Machine-learning estimates for possibly hypothetical materials (not simulated directly).

We ran ML-DFT (r2SCAN) on monoclinic UO8Br2 in P21/c, #14 and found that its electronic dielectric constant is 3.4.
When AgAlTeSe in I212121 is calculated with ML-DFT (r2SCAN), the ε∞ (r2SCAN) is 6.9.
We ran ML-hybrid DFT (HSE06) on rhombohedral Th3Ce2Br3N5Cl2 in R-3m, #166 and found that its electronic dielectric constant is 5.6.
We ran ML-hybrid DFT (HSE06) on trigonal SrSb2O6 in P-31m, #162 and found that its electronic dielectric constant is 3.1.
We ran ML-hybrid DFT (HSE06) on K3BN2 in P21/c and found that its electronic dielectric constant is 3.0.
We ran ML-DFT (r2SCAN) on orthorhombic MgZn2AsP in Cmc21, #36 and found that its electronic dielectric constant is 11.
When Na3GdI3Br3 in Cm is calculated with ML-hybrid DFT (HSE06), the electronic dielectric constant is 3.1.
When orthorhombic CdSiN2 in Pna21, #33 is calculated with ML-hybrid DFT (HSE06), the electronic dielectric constant is 5.1.
When orthorhombic TaCu3Te2S2 in Cmm2, #35 is calculated with ML-hybrid DFT (HSE06), the electronic dielectric constant is 6.6.
When orthorhombic Fe4CaBaS6 in Fdd2, #43 is calculated with ML-hybrid DFT (HSE06), the electronic dielectric constant is 6.4.
We ran ML-r2SCAN+U and HSE06 on colquiriite-type CrCaLiF6 and found that its electronic dielectric constant is 2.1.
We ran ML-hybrid DFT (HSE06) on trigonal Os2IrInCa3F18 in P312, #149 and found that its electronic dielectric constant is 2.4.
We ran ML-r2SCAN0 on HoDyF6 in Fm-3m and found that its electronic dielectric constant is 1.9.
When hübnerite (WMnO4) is calculated with ML-HSE06, on the structure from r2SCAN+U, the electronic dielectric constant is 4.7.
When orthorhombic Cd2GeO4 in Fddd, #70 is calculated with ML-hybrid DFT (HSE06), the electronic dielectric constant is 3.7.
We ran ML-DFT (r2SCAN) on rhombohedral Nb4BeLi2O8 in R-3m, #166 and found that its ε∞ (r2SCAN) is 8.
We ran ML-hybrid DFT (HSE06) on double perovskite WFeLaNaO6 and found that its electronic dielectric constant is 4.5.
When Sr7Cu16ZnO24 in P1 is calculated with ML-hybrid DFT (HSE06), the electronic dielectric constant is 4.5.
We ran ML-DFT (r2SCAN) on monoclinic GaSrHS2O2 in C2/c, #15 and found that its electronic dielectric constant is 3.8.
When tetragonal Ca2Ga2SiO8H2 in I-42m, #121 is calculated with ML-DFT (r2SCAN), the electronic dielectric constant is 2.9.
When triclinic TaAsP2O10 in P1, #1 is calculated with ML-hybrid DFT (HSE06), the electronic dielectric constant is 3.1.
We ran ML-DFT (r2SCAN) on Pb12GeMo2O32 in Fmmm and found that its ε∞ (r2SCAN) is 6.7.
We ran ML-DFT (r2SCAN) on tetragonal Be5Na2S6 in P-4m2, #115 and found that its ε∞ (r2SCAN) is 4.4.
When hexagonal Tl3SbO4 in P63, #173 is calculated with ML-hybrid DFT (HSE06), the electronic dielectric constant is 4.5.